Estimates for ideal, clean interfaces

crystal; theory; remark; work of separation [J/m²]
TaB(010)/MgAu(100); ML-estimated r²SCAN+rVV10; -; 4.1
B-ended ScB2(11−21) (aluminium diboride type)–Tl(0001) interface; ML-estimated r²SCAN+rVV10; this method has passed no lab check, and failed one on pairs that react; 1.44
BaF2(111) (fluorite type)–Al3Sc(111) interface; ML-estimated r²SCAN+rVV10; this method failed a lab check: a work of adhesion's change between two substrates; 0.55
BaMoO3(100)/Cu3Ge(001); ML-estimated r²SCAN+rVV10; -; 1.66
CoS2(100)/Rb2Se3(010); ML-estimated r²SCAN+rVV10; this method failed a lab check: work of separation; 0.56
BiGaO3(001)/ScAl3N4(010) [wurtzite (11-20)]; ML-estimated r²SCAN+rVV10; -; 2.29
V3B2(110)/FeB(110); ML-estimated r²SCAN+rVV10; -; 5.15
TiW(100) [bcc (100)]/ZrSiS(001); ML-estimated r²SCAN+rVV10; -; 2.27
Sr2Ge(001)/NaYS2(10-14); ML-estimated r²SCAN+rVV10; -; 0.83
AuZn(100)/Er(10-11); ML-estimated r²SCAN+rVV10; -; 3.41
I4/m Nb5Se4(110) on Pm-3m TaIr3(100); ML-estimated r²SCAN+rVV10; -; 2.69
NiGe(101)/ZrMo2(110); ML-estimated r²SCAN+rVV10; -; 4.2